A fitted model's guesses for possibly hypothetical materials (not calculations)

Pt3GaSi5 (Pmn2_1, orthorhombic)
functional: ML-r2SCAN meta-GGA
intraband plasma frequency: 4.36 eV

MoRhPd (Cmcm, orthorhombic)
functional: ML-r2SCAN meta-GGA
intraband plasma frequency: 5.60 eV

LaNi4Rh (Cmmm, orthorhombic)
functional: ML-r2SCAN meta-GGA
intraband plasma frequency: 3.91 eV

BaCuAu10 (Pmmm)
functional: ML-r2SCAN meta-GGA
intraband plasma frequency: 5.16 eV

GaCoCuNi (P3m1, trigonal)
functional: ML-r2SCAN meta-GGA
intraband plasma frequency: 4.81 eV

CrPt6Zn (P4/mmm, tetragonal)
functional: ML-r2SCAN meta-GGA
intraband plasma frequency: 4.47 eV

Sc4Ni2Zn5 (P2/m, monoclinic)
functional: ML-r2SCAN meta-GGA
intraband plasma frequency: 3.92 eV

Mg2Pd4CuSb (R-3m, rhombohedral)
functional: ML-r2SCAN, from the Fermi surface
mean free-carrier plasma frequency ω_pl: 5.63 eV

Hf2Tl2N (P-3m1, trigonal)
functional: ML-r2SCAN meta-GGA
r2SCAN plasma frequency: 4.76 eV

Cu19Ge16 (P1, triclinic)
functional: ML-r2SCAN meta-GGA
intraband plasma frequency: 4.01 eV

Pt3RuPd12 (P4/mmm, tetragonal)
functional: ML-r2SCAN meta-GGA
intraband plasma frequency: 5.03 eV

Sr3Pd (Pnma, orthorhombic)
functional: ML-r2SCAN meta-GGA
intraband plasma frequency: 1.88 eV

V4Cr3Ir (P4/mmm)
functional: ML-r2SCAN meta-GGA
intraband plasma frequency: 4.05 eV

Sc2WMnN3 (Cm, monoclinic)
functional: ML-r2SCAN meta-GGA
intraband plasma frequency: 2.31 eV

CoNiSb4 (P2/m, monoclinic)
functional: ML-r2SCAN meta-GGA
intraband plasma frequency: 3.87 eV

In3Sn15Hg10Au3 (Cmmm, orthorhombic)
functional: ML-r2SCAN, from the Fermi surface
mean free-carrier plasma frequency ω_pl: 4.45 eV

Mn2Ga2CoRh2Se (Imma, orthorhombic)
functional: ML-r2SCAN meta-GGA
intraband plasma frequency: 3.25 eV

Sr2RuInN (P4/mmm, tetragonal)
functional: ML-r2SCAN meta-GGA
intraband plasma frequency: 4.43 eV

Ti2Mn2BPt4W2 (Cc, monoclinic)
functional: ML-r2SCAN meta-GGA
intraband plasma frequency: 1.95 eV

U2RhIn8 (P4/mmm)
functional: ML-r2SCAN meta-GGA
intraband plasma frequency: 3.12 eV

Ag4Hg2Cl8F3 (Pmmn, orthorhombic)
functional: ML-r2SCAN meta-GGA
intraband plasma frequency: 1.37 eV

Mo3Ni (Pm-3n, cubic)
functional: ML-r2SCAN meta-GGA
intraband plasma frequency: 4.47 eV

Sr3Ca15Sc2Ag8Au12 (P4mm)
functional: ML-r2SCAN meta-GGA
intraband plasma frequency: 4.09 eV

ZrPt2In7 (I4/mmm, tetragonal)
functional: ML-r2SCAN meta-GGA
intraband plasma frequency: 4.67 eV